Estimates, from a fitted model

# ML-estimated linear coefficient of thermal expansion [10⁻⁶/K]; ML-estimated formation energy [eV/atom]; ML-estimated highest phonon frequency [THz]; ML-estimated bulk modulus [GPa]
ZnIn4Bi2S10 12.8 -0.61 11 44.7
MnFePd 13.3 -0.20 7.5 126
SiIrO4 4.7 -1.88 29 234
Ga3PdBr8Cl3 24.7 -1.00 12 10.3
Ga0.05Ni0.95 13.4 -0.05 8.9 188
CePtIn5 15.8 -0.56 5.4 78
KSrF3 (Pnma, #62) 24.6 -3.70 11 43.1
H0.98Sc0.14Co0.86O2 11.0 -1.44 54 159
Zr(TeO4)2 4.9 -1.79 27 128
Ti6Si2N (P-62m, #189) 9.4 -0.94 17 162
Hf2O(AsO4)2 2.5 -2.61 29 113
Al0.93In0.07 21.2 -0.02 9.6 74
Hf2GeS 9.1 -1.23 10 155
Ni0.4Ca0.6O (Fm-3m, #225) 13.6 -2.44 19 125
Pr0.94Ce0.06 11.0 -0.06 4.0 28.8
TiC0.24N0.76 9.0 -1.64 19 289